At the ML-DFT-r2SCAN level, KB₃As₄N₁₀ (C2/c) (at 300 kelvin) shows a lattice component of thermal conductivity (κl) of 2.5 W m-1 K-1.
According to ML-r²SCAN+rVV10, AuInSe₂ (P4₂/m) (at 300 kelvin) has a lattice component of thermal conductivity (κl) of 1.2 W m-1 K-1.
According to ML-DFT-r2SCAN, NaLaO₂ (P2₁/c) (at 300 kelvin) has a lattice component of thermal conductivity (κl) of 2.5 W m-1 K-1.
At the ML-DFT-r2SCAN level, SrVTeO₆ (C2/c) (at 300 kelvin) shows a lattice component of thermal conductivity (κl) of 4 W m-1 K-1.